Values estimated by a neural network for materials that may not exist (not simulated directly).

Crystal  Symmetry  Functional  Plasma frequency [eV]
CaTiPd5Nb2  #148  ML-r²SCAN  2.72
TiFe3Co4  #47  ML-r²SCAN  4.32
CaZnSi  #194  ML-r²SCAN  1.49
Mg2GaCo3  #166  ML-r²SCAN  4.31
Ta6W3Re  #174  ML-r²SCAN  5.11
FeCo2  #139  ML-r²SCAN  7.23
YZrFe8B2  #191  ML-r²SCAN  3.21
FeNiZn  #107  ML-r²SCAN  6.62
Tl3O2(CrO4)  #1  ML-r²SCAN  0.65
Li7Lu8Si3Ge21Pt  #65  ML-r²SCAN  3.08
ZrNi2Zn9  R-3m  ML-r²SCAN  3.43
Zn3Ga6Ge24PdO2  #44  ML-r²SCAN  1.26